Estimates from a network trained on simulations for real and hypothetical materials (not calculations).

Q: What does ML-r²SCAN+U give for monoclinic Mn<sub>3</sub>TiPt<sub>8</sub>O<sub>24</sub> (P2)?
A: The dE_g/dP is 20 meV/GPa.